Rough figures, taken from calculations and perturbed at random

* monoclinic HfO2 (P2_1/c, No. 14), complex of Ta substituting for Hf and Lu substituting for Hf: approximate hybrid DFT (HSE06) binding energy (positive if they attract) (Lu_Hf(0) + Ta_Hf(+1) → Lu_Hf–Ta_Hf(+1)) -0.12 eV
* diamond cubic Si, complex of a substitutional Te atom and a substitutional C atom: approximate hybrid DFT (HSE06) binding energy (positive if they attract) (between neutral defects) 1.09 eV
* ordered Hf0.5Zr0.5O2 (Pc, No. 7), complex of Ta substituting for Hf and Mg substituting for Hf, ordered alloy: approximate hybrid DFT (HSE06) (remark: some electrons of Mg_Hf–Ta_Hf(-5) may be the host's own; Mg_Hf–Ta_Hf(-5) may not be converged; some electrons of Ta_Hf(-4) may be the host's own) binding energy (positive if they attract) (Fermi level at the conduction band's bottom) -0.77 eV
* 4H-SiC (P6_3mc, No. 186), complex of vanadium substituting for Si and B substituting for Si: approximate hybrid DFT (HSE06) binding energy (positive if they attract) (B_Si(-1) + vanadium_Si(+1) → B_Si–vanadium_Si(0)) 0.39 eV